A fitted model's guesses for known or invented materials (not calculations).

monoclinic Ca1 Li1 Mg1 N3 Ti1 [C2/m], (110) surface plane
functional: ML-r2SCAN
E_surf: 1.23 J/m^2

monoclinic Rb1 S1 Se1 Y1 [Pm]
functional: ML-DD-r2SCANH with spin-orbit coupling
predicted energy band gap: 3.56 eV